Estimates for ideal, clean interfaces

compound & method & work of separation W$_{sep}$ [J m⁻²] \\
\hline
cubic Ar(111) on top of rhombohedral Al$_{2}$O$_{3}$(0001) & ML-estimated r2SCAN+rVV10 & 0.2 \\